Machine-learning estimates for materials that may not exist:

ML-r2SCAN+rVV10 predicts that CdTe(100) (F4̄3m) with a TiN(100) (Fm3̄m) overlayer has a shortest distance across of 2.48 Å.
ML-DFT (r2SCAN) gives rhombohedral Rh₃La₈ (No. 148) an interband ε2 (0.5 eV) of 89.
ML-DFT (r2SCAN) gives orthorhombic Mn₃Co₆Si₈Ni₂Pt₂ (No. 25) a cohesive energy with spin-orbit coupling of 4.94 eV/atom.
ML-r2SCAN shifted to the HSE06 gap predicts that Tl2Ca(SeO3)2 (R-3m) has an estimated onset above band gap of 0.179 eV.